# Surrogate-model predictions for known or invented materials (not first-principles results)

We ran ML-DFT (r2SCAN) on Sc5Y3O12 [Fd-3m, cubic] and found that its electronic dielectric constant is 4.09.

We ran ML-RPBE on the (001) Co8Si surface [I4/mmm, tetragonal] and found that its E_ad of N using RPBE is -0.53 eV.

When the (001) surface of Cu2V2O7 [C2/c] (from the bulk band edges) is calculated with ML-hybrid DFT (HSE06), the IP is 8.08 eV.

When GeO2-Al2O3 glass (molar ratio 93:7) is calculated with ML-r2SCAN with HSE06's shift (remark: a learned potential made the glass; this method failed a lab check), the predicted Tauc gap is 4.75 eV.